Estimates for ideal, clean interfaces

cubic Mo (100) deposited on tetragonal IrO2 (100) by ML-r2SCAN+rVV10 => work of separation 4.8 J/m²
tetragonal ZrO2 (001) deposited on tetragonal CaHI (001) by ML-r2SCAN+rVV10 => work of separation 0.2 J/m²
Fm-3m PbS(100) on Fm-3m PbF2(111) by ML-r2SCAN+rVV10 => work of separation 0.4 J/m²
hexagonal MoP (10-11) deposited on hexagonal Zr2N2S (0001) by ML-r2SCAN+rVV10 (remark: this method failed a lab check: work of separation) => work of separation 2.5 J/m²